At the ML model of the study of adsorption in HSE06+D4 (starting from r²SCAN's structures) level, the (010) facet of Ti5Nb6V4Cu5O40 (C2/c, monoclinic) shows an E_ads of OH (HSE06+D4) of 1.28 eV.
According to ML-r2SCAN, the Tc3Cr/a-HfO2 interface (remark: a learned potential made the glass) has an unrelaxed interfacial separation energy per unit area of 2.68 J m⁻².
According to ML-r²SCAN+rVV10, C32H22Be2N6O14 (P-1) has a hole effective mass mh* of 10.9 m_e.
According to ML-HSE06, LaSn3NbW3O16 (P1, triclinic) has a predicted bandgap energy of 3.06 eV.